Learned estimates of DFT results.

[ML-r2SCAN] Cs2I4O11 [P21/c]: total (electronic + ionic) dielectric constant = 11.4
[ML-r2SCAN] CaRh2Se4O12 [P2/m]: total (electronic + ionic) dielectric constant = 8.4